Machine-learning estimates, not calculations

At the ML-estimated r2SCAN+rVV10 level, the P63/mmc Pt2Si3(10-10)/Pm-3m LaCd(100) interface shows a work of separation of 3.1 J/m².

At the ML-estimated r2SCAN+rVV10 level, the Fm-3m Pt(100)/Fd-3m MgCu2(110) interface shows a work of separation of 4.3 J/m².